ML-r2SCAN with HSE06 band edges predicts that PdSi in contact with c-BN (001) (remark: this method failed a lab check) has an n-type barrier height of 2.97 eV.
ML-r2SCAN meta-GGA gives Bi2IrO7 [Imma, no. 74] a plasma frequency of 1.71 eV.
ML-r2SCAN+rVV10 predicts that Ni (100) [Fm-3m] on top of Ca5P3O12F (11-20) [P63/m] (remark: this method failed a lab check) has a work of separation of 0.83 J m-2.
ML-r2SCAN with HSE06 band edges predicts that Mo5Si3 on AlN(0001) (remark: this method failed a lab check) has an n-type barrier height of 2.44 eV.
ML-r2SCAN meta-GGA predicts that ZrNb2C2 [Immm] has a resistivity ρ at 300 K of 17.1 μΩ·cm.
ML-r2SCAN meta-GGA predicts that the (111) face of La3Al2Ga2Pd3 [P4/mmm, no. 123] has a surface energy per unit area of 1.08 J m-2.
ML-r2SCAN with hybrid band edges predicts that a Ti0.6Sc0.4O1.8/GaN stack (remark: a learned potential made the glass; this method failed a lab check) has an electron injection barrier of 0.90 eV.
ML-r2SCAN meta-GGA gives Hf2AlAgPd4 [C2, no. 5] a plasma frequency of 3.58 eV.
ML-r2SCAN meta-GGA predicts that Ga3PdBr4F16 [P-1, no. 2] has an E_form of -1.94 eV/atom.
ML-r2SCAN meta-GGA predicts that Li2BiSbS4 [Pc] (remark: without LO-TO splitting) has an ω_max(Γ) of 371 cm^-1.
ML-HSE06 with spin-orbit coupling where it matters, averaged at 300 K, over all directions gives CsTlF2 [P4/nmm, no. 129] an average effective mass of holes with the HSE06 hybrid functional of 0.77 m_0.
ML-r2SCAN+rVV10 gives non-crystalline Al0.63Mg0.29Si0.08Ox (remark: a learned potential made the glass) a Young's modulus E of 134 GPa.